Q: What does ML-r²SCAN give for a neutral missing Cu atom in Cu2 Mg1 O1 (I4_1/amd) (μ_Cu at the Cu-rich limit)?
A: The energy of formation is 0.16 eV.

Task: estimate the ML-r²SCAN result for a neutral missing Sn atom in Co3 Fe1 Sn4 (P-62m) (μ_Sn at the Sn-rich limit).
Answer: energy of formation 1.69 eV

Q: What does ML-r²SCAN give for a neutral Ru vacancy in Ti2V2Ru (I4/mmm) (Ru-rich)?
A: The energy of formation is 3.32 eV.

Q: What does ML-r²SCAN+rVV10 give for a neutral Bi vacancy in CaBi (Fm-3m) (Bi-rich)?
A: The energy of formation is 0.69 eV.

Task: estimate the ML-r²SCAN result for a neutral missing Rh atom in Ag6 Li2 Rh1 (P4_2/mnm) (μ_Rh at the Rh-rich limit).
Answer: energy of formation 0.55 eV

Q: What does ML-r²SCAN give for a neutral missing Fe atom in Cu1 Fe1 Ni1 (P4/nmm) (μ_Fe at the Fe-rich limit)?
A: The energy of formation is 1.66 eV.

Task: estimate the ML-r²SCAN result for a neutral missing Ba atom in Ba1 O8 Sn1 V2 (P4/ncc) (μ_Ba at the Ba-rich limit).
Answer: energy of formation 11.65 eV

Task: estimate the ML-r²SCAN result for a neutral missing O atom in O27 Pr8 Rh8 (P-4m2) (μ_O at the O-rich limit).
Answer: energy of formation 2.34 eV

Task: estimate the ML-r²SCAN result for a neutral Mn vacancy in Mn5Nb6V4C5 (R-3m) (Mn-rich).
Answer: energy of formation 1.67 eV

Task: estimate the ML-r²SCAN result for a neutral missing Au atom in Au1 N1 Pd1 Sr2 (P4/mmm) (μ_Au at the Au-rich limit).
Answer: energy of formation 1.05 eV

Task: estimate the ML-r²SCAN result for a neutral La vacancy in La2Pt2Ge (Immm) (La-rich).
Answer: energy of formation 2.98 eV

Q: What does ML-r²SCAN+U give for a neutral O vacancy in TlFeO3 (Pnma) (O-rich)?
A: The energy of formation is 1.87 eV.

Q: What does ML-r²SCAN give for a neutral La vacancy in InLa2Al(BO3)4 (P1) (La-rich)?
A: The energy of formation is 14.79 eV.

Task: estimate the ML-r²SCAN result for a neutral missing O atom in Ba15 O14 (Fmmm) (μ_O at the O-rich limit).
Answer: energy of formation 6.07 eV

Q: What does ML-r²SCAN give for a neutral missing Na atom in F6 In1 Na1 Sn1 (P4_2nm) (μ_Na at the Na-rich limit)?
A: The energy of formation is 4.68 eV.

Task: estimate the ML-r²SCAN result for a neutral Sr vacancy in SrPt4Si12 (Im-3) (Sr-rich).
Answer: energy of formation 4.24 eV